{"formula": "CuMgSe2O6", "sg": "C2/m, monoclinic", "xc": "ML-r2SCAN meta-GGA", "electron density of states mass [m_e]": 14.9}
{"formula": "AgNb6Rb2Cl18", "sg": "R-3, rhombohedral", "case": "at a temperature of 300 K", "xc": "ML-r2SCAN+U", "median free path (heat carriers) [nm]": 18.5}
{"formula": "hexagonal Ru2B3(10-10)/fcc Cu(111) interface", "xc": "ML-r2SCAN+rVV10", "shortest distance across [Å]": 2.04}
{"formula": "BaCa3Y2GaAu4", "sg": "P-6m2", "xc": "ML-r2SCAN meta-GGA", "least unscreened plasma energy over polarisations [eV]": 1.83}
{"formula": "Sn6AgNa3Cs8As8", "sg": "Cmm2, orthorhombic", "xc": "ML-r2SCAN+rVV10 shifted to the HSE06 gap", "direct absorption at 589 nm [per μm]": 16.0}
{"formula": "PtMgC2", "sg": "P4/nmm, tetragonal", "xc": "ML-r2SCAN meta-GGA", "permittivity at 633 nm (ε1)": 5.7}
{"formula": "InCa2SbO6", "sg": "P21, monoclinic", "xc": "ML-r2SCAN meta-GGA", "vibrational free energy (50 K) [meV/atom]": 62.5}
{"formula": "TiNi2Sb15Te10Mo9", "sg": "P-42m, tetragonal", "xc": "ML-r2SCAN+rVV10", "vibrational free energy (600 K) [meV/atom]": -175}
{"formula": "argyrodite-type Ag7AsS6", "case": "point defect V_S, in the growth limit that most favours this defect", "xc": "ML-r2SCAN with HSE06 band edges", "remark": "further charges may be stable", "formation energy with Fermi level at valence band top (charge +2) [eV]": -0.39}
{"formula": "BiPd6V", "sg": "P4/mmm, tetragonal", "xc": "ML-r2SCAN meta-GGA", "interband ε2 (5 eV)": 6.59}
{"formula": "Cu2La2O5", "sg": "Pna21, orthorhombic", "xc": "ML-r2SCAN+U", "lead of parallel spins over the best other order [meV per magnetic atom]": -8}
{"formula": "PdNiZn8Ti6", "sg": "C2/c, monoclinic", "xc": "ML-r2SCAN meta-GGA", "interband ε2 (1.5 eV)": 27.3}
{"formula": "GaAl2Ti9", "sg": "Immm, orthorhombic", "xc": "ML-r2SCAN meta-GGA", "vibrational free energy (1000 K) [meV/atom]": -319}
{"formula": "AuZr2Ba4", "sg": "I-42d, tetragonal", "xc": "ML-r2SCAN meta-GGA", "reflectance (dip in reflectance) [%]": 47.8}
{"formula": "Ba8CuNi3O8F8", "sg": "P-4m2", "xc": "ML-r2SCAN meta-GGA", "lowest plasma frequency [eV]": 0.04}
{"formula": "MnAs2O4", "sg": "P42/mbc", "xc": "ML-r2SCAN+U", "volume [Å³/atom]": 15.0}